Approximate values from a learned model for possibly hypothetical materials (not first-principles results)

compound  space group  system  theory  result
C10H10VCl5N2  Ibam, #72  -  ML-r²SCAN+SOC  spin splitting of the conduction band 0.0 meV
Cd3Si2Te4Se6S  P1, #1  -  ML-r²SCAN+rVV10 shifted to the HSE06 gap  direct-transition absorption coefficient α(589 nm) 1.7 per μm
CaRh2O4 (010) surface  Pmmn, #59  from the bulk band edges  ML-r2SCAN  EA 1.19 eV
MnZnAl2  I4/mmm, #139  -  ML-r2SCAN  imaginary part of the interband dielectric function at 0.5 eV 39.4